CrTi2O5 (P-1, #2) by ML-r²SCAN+U → shear modulus 91 GPa
La2Sc2Zr3Ta4C8 (C2/m, #12) by ML-DFT (r2SCAN) → shear modulus 88 GPa
Sr3Zn6CuSb3Ir4Au4 (P-4m2, #115) by ML-DFT (r2SCAN) → shear modulus 28 GPa
La6PdI8 (R-3, #148) by ML-r²SCAN+rVV10 → shear modulus 12 GPa
MgGaAlSnAs4 (Pc) by ML-r²SCAN+rVV10 → shear modulus 33 GPa
In4Ga9Sn4Rh3 (P-1, #2) by ML-DFT (r2SCAN) → shear modulus 23 GPa
Na4BPt11(BH4)2 (P-3) by ML-r²SCAN+rVV10 → shear modulus 38 GPa
YLu4Zr4Ga3C4 (Cmcm, #63) by ML-DFT (r2SCAN) → shear modulus 75 GPa
Zn2Si3Ni4Te4S8 (Pnma) by ML-DFT (r2SCAN) → shear modulus 21 GPa
Sc4ZnCuNi3 (P2/m, #10) by ML-DFT (r2SCAN) → shear modulus 39 GPa
Li2Al2Si3B4C8 (P3m1, #156) by ML-DFT (r2SCAN) → shear modulus 125 GPa
S2Zr4N3 (R-3m) by ML-DFT (r2SCAN) → shear modulus 67 GPa
K5Re(CN)6 (R-3, #148) by ML-DFT (r2SCAN) → shear modulus 8 GPa
Ta2Fe4NiSb (P21/c, #14) by ML-DFT (r2SCAN) → shear modulus 76 GPa
MnAl6Pd39 (P-1) by ML-DFT (r2SCAN) → shear modulus 52 GPa
RbGeS2 (Pnma) by ML-DFT (r2SCAN) → shear modulus 9 GPa